Estimated by a model fitted to DFT

Calculations on the Ge_Si–In_Si pair in disilicon dinitride oxide (Cmc2_1) with surrogate DFT-HSE06 (remark: shallow levels aren't counted) yield a transition level below conduction band (+1/0) of 6.51 eV.
Calculations on the Mg_Zn–Ta_Zn pair in zinc monoxide with ML-predicted DFT-HSE06 (remark: shallow levels aren't counted) yield a transition level below conduction band (+2/+1) of 0.34 eV.
Calculations on the Sb_Al–Y_Al pair in corundum (aluminium oxide) with estimated DFT-HSE06 (remark: shallow levels aren't counted) yield a transition level below conduction band (+2/0) of 3.54 eV.
Calculations on the Y_C–Ni_i pair in cubic diamond (carbon) with ML-estimated DFT-HSE06 (remark: shallow levels aren't counted) yield a transition level below conduction band (0/-1) of 1.62 eV.
Calculations on the Cl_O–V_La pair in A-lanthanum(III) oxide with ML-predicted DFT-HSE06 (remark: shallow levels aren't counted) yield a transition level below conduction band (+2/0) of 4.28 eV.
With surrogate DFT-HSE06, we obtain for the Be_B–W_B pair in cubic boron monoarsenide (F-43m) (remark: shallow levels aren't counted) a transition level below conduction band (+1/0) of 0.74 eV.
With estimated DFT-HSE06, we obtain for the Cl_C–Sc_Si pair in 4H-carborundum (remark: shallow levels aren't counted) a transition level below conduction band (0/-1) of 0.3 eV.
Calculations on the Nb_B–C_i pair in zinc-blende boron nitride with ML-estimated DFT-HSE06 (remark: shallow levels aren't counted) yield a transition level below conduction band (+2/+1) of 3.75 eV.